# Estimates from a network trained on simulations

When the ErSi/SiGe(110) contact is calculated with ML-r2SCAN with HSE06 band edges (remark: this method failed a lab check; 4f levels left out), the electron barrier is 0.68 eV.

We ran ML-r2SCAN with HSE06 band edges on YPt2 on 6H-SiC(0001) (remark: this method failed a lab check) and found that its electron barrier is 1.42 eV.

When the Zr5Si3/β-Ga2O3(100) contact is calculated with ML-r2SCAN with HSE06 band edges (remark: this method failed a lab check), the electron barrier is 0.14 eV.

When the YAg/ZnS(110) contact is calculated with ML-r2SCAN with HSE06 band edges (remark: this method failed a lab check), the electron barrier is 0.85 eV.